Rough figures, taken from calculations and perturbed at random

Crystal  Space group  Case  Functional  Remark  Result
α-alumina  -  complex of the Cu interstitial and a Zn dopant on an Al site  approximate DFT-HSE06  the host may rearrange around Zn_Al–Cu_i(-2); Zn_Al–Cu_i can rearrange into a lower defect; the host may rearrange around Cu_i(-1)  pairing energy (Zn_Al′ + Cu_i′ → (Zn_Al–Cu_i)′′, positive if bound) 0.04 eV
diamond cubic silicon  -  N–vacancy pair  approximate DFT-HSE06  -  pairing energy (N_Si× + V_Si× → (N_Si–V_Si)×, positive if bound) 2.41 eV
HfZrO4  Pc  C on O's site next to Ga on Hf's site, an ordered alloy  approximate DFT-HSE06  -  pairing energy (C_O•• + Ga_Hf′ → (C_O–Ga_Hf)•, positive if bound) 2.52 eV
hexagonal boron nitride  -  complex of the H interstitial and a C dopant on a N site  approximate DFT-HSE06  -  pairing energy (neutral defects, positive if bound) 3.78 eV
bixbyite indium oxide  -  complex of the F interstitial and a Hf dopant on an In site  approximate DFT-HSE06  Hf_In–F_i can rearrange into a lower defect; F_i can rearrange into a lower defect  pairing energy (Hf_In• + F_i× → (Hf_In–F_i)•, positive if bound) 1.23 eV
alpha-quartz silica  -  complex of a C dopant on an O site and an As dopant on a Si site  approximate DFT-HSE06  As_Si–C_O can rearrange into a lower defect  pairing energy (As_Si′ + C_O× → (As_Si–C_O)′, positive if bound) 2.44 eV
monoclinic zirconia  -  complex of the O vacancy and a N dopant on an O site  approximate DFT-HSE06  -  pairing energy (N_O•• + V_O•• → (N_O–V_O)••••, positive if bound) -0.07 eV